Rough figures, taken from calculations and perturbed at random

At the approximate HSE level, a Zn antisite on the Ga site adjacent to Mg substituting for Zn in IGZO (InGaZnO$_{4}$) (P2/m) (an ordered alloy) shows a transition level above valence band (0/-1) of 0.1 eV.

At the approximate HSE level, Ti substituting for Hf adjacent to N substituting for O in ordered Hf$_{0.5}$Zr$_{0.5}$O$_{2}$ (Pc) (an ordered alloy) shows a transition level above valence band (-2/-3) of 5.66 eV.